AlZrSb in P2_1/m, no. 11; ML-r²SCAN; universal anisotropy index 0.73
Ba2ScTaS6 in P21/c; ML-r²SCAN; density 4.79 g/cm³
Y2CoZnAl4 in Amm2; ML-r²SCAN; bulk over shear modulus 1.46
InGa2P3 in Imm2, no. 44, O replacing P (OP); ML-HSE06 (remark: further charges may be stable); transition level below conduction band (0/-1) 0.67 eV
Bi4Te3(10-14) (R-3m)/SnSe2(0001) (P-3m1) interface; ML-r²SCAN+rVV10 with HSE06 band edges; conduction offset (film less substrate) -0.05 eV
V2N3 in Cm, no. 8, neutral vanadium vacancy (Vac_V), V-rich conditions; ML-r²SCAN; unrelaxed formation energy 8.7 eV
Sr8Fe2Ru2S13 in C2/m, no. 12; ML-r²SCAN+U; longitudinal sound speed 4.90 km/s
YSc2CuAl3Ge2 in Amm2, no. 38; ML-r²SCAN; density 4.76 g/cm³